Machine-learning estimates, not calculations

compound; case; method; remark; position of the +2/+1 level above the VBM [eV]
wurtzite AlN; nearest-neighbour configuration of S occupying one N site and one Na atom in an interstitial position; ML-HSE06; shallow levels aren't counted; 4.59